Surrogate-model predictions

Q: What does ML-predicted r²SCAN+rVV10 give for rubidium auride (100) (Pm-3m) with a RbLaSe2 (10-14) (R-3m) overlayer?
A: The work of separation is 0.44 J/m².

Q: What does ML-predicted r²SCAN+rVV10 give for Fd-3m ZrMo2(110) on I4/mmm Gd2BiO2(001)?
A: The work of separation is 3.03 J/m².

Q: What does ML-predicted r²SCAN+rVV10 give for dimolybdenum nitride (100) (I41/amd) with an aluminum (110) (Fm-3m) overlayer?
A: The work of separation is 2.34 J/m².

Task: estimate the ML-predicted r²SCAN+rVV10 result for Zr9S2 (101) (I41/amd) with an YAg (110) (Pm-3m) overlayer.
Answer: work of separation 2.36 J/m²

Task: estimate the ML-predicted r²SCAN+rVV10 result for HfMo2 (100) (Fd-3m) with a magnesium (0001) (P63/mmc) overlayer.
Answer: work of separation 2.71 J/m²

Q: What does ML-predicted r²SCAN+rVV10 give for boron nitride (110) (F-43m) with a rhenium (10-10) (P63/mmc) overlayer (remark: this method failed a lab check: work of separation)?
A: The work of separation is 2.23 J/m².

Task: estimate the ML-predicted r²SCAN+rVV10 result for tin (110) (I41/amd) with a BaPd (010) (Cmcm) overlayer.
Answer: work of separation 1.44 J/m²

Task: estimate the ML-predicted r²SCAN+rVV10 result for PaAs2 (001) (P4/nmm) with a titanium monoxide (20-1) (C2/m) overlayer.
Answer: work of separation 1.73 J/m²

Task: estimate the ML-predicted r²SCAN+rVV10 result for sodium oxide (110) (Fm-3m) with a nickel subsulfide (10-11) (R32) overlayer (remark: this method failed a lab check: work of separation).
Answer: work of separation 0.94 J/m²

Task: estimate the ML-predicted r²SCAN+rVV10 result for Cu3Al (100) (Pmmn) with a vanadium dihydride (111) (Fm-3m) overlayer.
Answer: work of separation 2.27 J/m²

Task: estimate the ML-predicted r²SCAN+rVV10 result for LiAlSi (110) (F-43m) with a cadmium tin arsenide (110) (I-42d) overlayer.
Answer: work of separation 1.7 J/m²

Task: estimate the ML-predicted r²SCAN+rVV10 result for P-3m1 PtSe2(0001) on P63/mmc MoS2(0001) (remark: this method failed a lab check: work of separation).
Answer: work of separation 0.32 J/m²

Task: estimate the ML-predicted r²SCAN+rVV10 result for titanium diselenide (0001) (P-3m1) with a potassium (111) (Im-3m) overlayer.
Answer: work of separation 1.2 J/m²

Task: estimate the ML-predicted r²SCAN+rVV10 result for Li2PdO2 (001) (Immm) with a dicobalt silicide (001) (Pnma) overlayer (remark: this method failed a lab check: work of separation).
Answer: work of separation 1.51 J/m²

Q: What does ML-predicted r²SCAN+rVV10 give for P63/mmc Ti3Al(10-10) on R-3m Sb(0001)?
A: The work of separation is 2.43 J/m².

Q: What does ML-predicted r²SCAN+rVV10 give for Sr3Sn2O7 (100) (Cmcm) with a platinum(II) sulfide (101) (P42/mmc) overlayer?
A: The work of separation is 0.71 J/m².

Q: What does ML-predicted r²SCAN+rVV10 give for Immm LiC(011) on P-1 Te3SeO8(001)?
A: The work of separation is 0.43 J/m².

Task: estimate the ML-predicted r²SCAN+rVV10 result for iridium (111) on top of platinum silicide (111) (MnP structure) (remark: this method has passed no lab check, and failed one on pairs that react).
Answer: work of separation 3.63 J/m²

Q: What does ML-predicted r²SCAN+rVV10 give for Bi4Te3 (10-14) (R-3m) with a nickel nitride (0001) (P6322) overlayer (remark: this method failed a lab check: work of separation)?
A: The work of separation is 2.35 J/m².

Task: estimate the ML-predicted r²SCAN+rVV10 result for strontium zirconate (101) (Pnma) with a Ba2Nb5O9 (001) (P4/mmm) overlayer (remark: this method failed a lab check: work of separation).
Answer: work of separation 2.6 J/m²

Task: estimate the ML-predicted r²SCAN+rVV10 result for tantalum triselenide (10-1) (P21/m) with an yttrium tetraboride (100) (P4/mbm) overlayer.
Answer: work of separation 1.31 J/m²

Q: What does ML-predicted r²SCAN+rVV10 give for magnesium bromide (0001) (P-3m1) with a Ti5Te4 (100) (I4/m) overlayer (remark: this method failed a lab check: work of separation)?
A: The work of separation is 0.14 J/m².

Task: estimate the ML-predicted r²SCAN+rVV10 result for R-3 Y6WO12(10-11) on R-3m RbHoSe2(10-14).
Answer: work of separation 1.25 J/m²

Q: What does ML-predicted r²SCAN+rVV10 give for NiSi3P4 (100) (I-42m) with a hafnium oxide (100) (Pca21) overlayer?
A: The work of separation is 1.23 J/m².